Values estimated by a neural network for materials that may not exist.

crystal & symmetry & system & theory & remark & VBM depth below vacuum [eV] \\
\hline
AlSiO3(0001) surface & P-31m & from the bulk band edges & ML-r2SCAN & - & 6.6 \\
CuNbS3F(010) surface & P-1 & from the bulk band edges & ML-HSE06 & - & 6.5 \\
V12Si2Ag6Te2O43(011) surface & P-1 & from the bulk band edges & ML-r2SCAN & - & 7.0 \\
RbBeAs & P4/nmm & (001) surface, from the bulk band edges & ML-r2SCAN & - & 1.7 \\
BaCr3(SeO4)3(011) surface & Imma & from the bulk band edges & ML-HSE06 & - & 6.3 \\
ScBO3(10-11) surface & R-3c & from the bulk band edges & ML-HSE06 & - & 8.4 \\
Rb2Pb(TeO4)2(01-12) surface & R-3m & from the bulk band edges & ML-r2SCAN & - & 6.2 \\
SnBiSCl5F2(100) surface & P-1 & from the bulk band edges & ML-r²SCAN+rVV10 & - & 7.6 \\
Al2Si2O7(011) surface & Pnma & from the bulk band edges & ML-HSE06 & - & 9.6 \\
CdGa4P4S(11-20) surface & R3m & from the bulk band edges & ML-HSE06 & - & 5.8 \\
C6H11NO2 & P-1 & (20-1) surface, from the bulk band edges & ML-r²SCAN+rVV10 & - & 5.9 \\
NaCu2Mg2CrV4O16(20-1) surface & C2/m & from the bulk band edges & ML-r2SCAN & - & 6.4 \\
Y2BiAlSe6(103) surface & P2_1/m & from the bulk band edges & ML-HSE06 & - & 6.1 \\
Ba4In6O13(130) surface & Iba2 & from the bulk band edges & ML-HSE06 & - & 5.2 \\
Ag2BeSnS4(001) surface & I-42m & from the bulk band edges & ML-r2SCAN & - & 4.9 \\
AgGaCl4(150) surface & I-4 & from the bulk band edges & ML-HSE06 & - & 8.5 \\
InGa2TlO6(111) surface & C2/c & from the bulk band edges & ML-r2SCAN & - & 7.1 \\
K2TiF6(10-10) surface & P-3m1 & from the bulk band edges & ML-HSE06 & - & 8.9 \\
K2Be3S4(100) surface & Ibam & from the bulk band edges & ML-r2SCAN & - & 4.9 \\
HfMo7S16(20-1) surface & Cm & from the bulk band edges & ML-HSE06 & - & 5.7 \\
BiIn2S4(110) surface & P4/nnc & from the bulk band edges & ML-r2SCAN & - & 5.6 \\
HfCaO3(001) surface & C2/c & from the bulk band edges & ML-HSE06 & - & 7.0 \\
Sr3SiO5(101) surface & I4/mcm & from the bulk band edges & ML-HSE06 & - & 5.6 \\
CaAgPO4(101) surface & Pnma & from the bulk band edges & ML-HSE06 & - & 6.2 \\
YNp2Tl4Se2O15(10-11) surface & P-3m1 & from the bulk band edges & ML-r2SCAN & - & 6.0 \\
Tb2SiO4Se(100) surface & Pbcm & from the bulk band edges & ML-HSE06 & 4f levels left out & 6.2 \\
GeSi7 & I-42m & (102) surface, from the bulk band edges & ML-r2SCAN & - & 5.1 \\
GaZr3N5 & C2/m & (312) surface, from the bulk band edges & ML-r2SCAN & - & 4.9 \\
Ba2SrV6Sn3O24(201) surface & C2/m & from the bulk band edges & ML-r2SCAN & - & 8.0 \\
AgMgPO4 & Cmcm & (010) surface, from the bulk band edges & ML-HSE06 & - & 7.7 \\
Sr6YSc(BO3)6(41-50) surface & R-3 & from the bulk band edges & ML-r2SCAN & - & 6.3 \\
CdSe(111) surface & F-43m & from the bulk band edges & ML-HSE06 & - & 6.2 \\